Machine-learning estimates, not calculations

surrogate r²SCAN+rVV10 run on I4/m Ba2CaWO6(110) on Pnma SrHfO3(010) finished: work of separation = 2.76 J/m²